Calculated results with some random noise added

[approximate HSE06] cuprite Cu₂O, Be hopping between interstitial positions, +2 charge state (remark: In r2SCAN a form with the displaced host atom further from the guest, or the host further rearranged, lies up to 0.1 eV below the lowest compact form; The lowest form's or the saddle's largest moves, in the smaller cell and then in HSE06, add up to over 0.8 Å, so HSE06's value is less sure): migration barrier (in all three dimensions) = 0.12 eV
[approximate r2SCAN] corundum Al₂O₃, Cr hopping between interstitial positions, +3 charge state, unpaired electrons: 3 (remark: 1 of the search's elastic bands or relaxations gave no result, which could hide a lower path): migration barrier (along [0 0 1]) = 3.41 eV
[approximate r2SCAN] WC-type NTa, diffusion of Ta-site Al via Ta vacancies (remark: 2 of the search's elastic bands or relaxations gave no result, which could hide a lower path): migration barrier (within the (0 0 1) plane) = 3.53 eV
[approximate r2SCAN] hexagonal BN, Si hopping between interstitial positions, neutral, unpaired electrons: 2: migration barrier (within the (0 0 1) plane) = 0.13 eV
[approximate r2SCAN] anatase O₂Ti, La hopping between interstitial positions, +3 charge state: migration barrier (within the (0 0 1) plane) = 1.39 eV
[approximate r2SCAN] orthorhombic F₃Y, K hopping between interstitial positions, +1 charge state: migration barrier (along [0 1 0]) = 0.18 eV
[approximate r2SCAN] ZrN [Fm-3m], Pd migration by the vacancy mechanism, rock-salt, on Zr's site, paired with a vacancy of Zr: migration barrier (in all three dimensions) = 2.99 eV
[approximate r2SCAN] α-quartz GeO₂, La hopping between interstitial positions, +3 charge state: migration barrier (along [0 0 1]) = 0.51 eV
[approximate HSE06] rutile O₂Sn, Co hopping between interstitial positions, +3 charge state (remark: At the highest saddle the closed shell isn't the lowest electronic state; If the spin changes on the way, to 2 unpaired electrons, the barrier in r2SCAN could be as low as 1.11 eV; If the spin changes on the way, to 2 unpaired electrons, the barrier in HSE06 could be as low as 0.92 eV; If the spin changes on the way, to 4 unpaired electrons, the barrier in r2SCAN in the smaller cell could be as low as 1.18 eV): migration barrier (along [0 0 1]) = 2.08 eV
[approximate HSE06] SiC [P63mc], P migration by the interstitial mechanism, 4H, charge +3: migration barrier (within the (0 0 1) plane) = 1.45 eV
[approximate r2SCAN] Ga2O3 [C2/m], Cl migration by the interstitial mechanism, β-phase, charge +1: migration barrier (along [0 1 0]) = 0.26 eV
[approximate HSE06] BAs [F-43m], Ti migration by the interstitial mechanism, zinc-blende, charge +1, unpaired electrons: 3 (remark: If the spin changes on the way, to 1 unpaired electrons, the barrier in r2SCAN could be as low as 2.75 eV; If the spin changes on the way, to 1 unpaired electrons, the barrier in HSE06 could be as low as 2.76 eV): migration barrier (in all three dimensions) = 3.46 eV